Surrogate-model predictions

| formula | symmetry | system | functional | remark | result |
|---|---|---|---|---|---|
| monoclinic ZrO2 | - | Si_Zr-Zn_Zr associate | ML-estimated HSE06 hybrid DFT | shallow levels aren't counted | ε(3-/2-) − Ev 5.13 eV |
| 4H-SiC | - | Mo_Si-P_Si associate | estimated HSE06 hybrid DFT | shallow levels aren't counted | ε(0/+) − Ev 2.23 eV |
| h-BN | P63/mmc | N_B-Ta_B associate | estimated HSE06 hybrid DFT | shallow levels aren't counted | ε(2-/-) − Ev 5.04 eV |
| monoclinic HfO2 | P21/c | Nb_Hf-P_O associate | ML-estimated HSE06 hybrid DFT | shallow levels aren't counted | ε(2+/4+) − Ev 2.12 eV |
| α-quartz SiO2 | - | Fe_Si-V_O associate | surrogate HSE06 hybrid DFT | shallow levels aren't counted | ε(+/2+) − Ev 0.07 eV |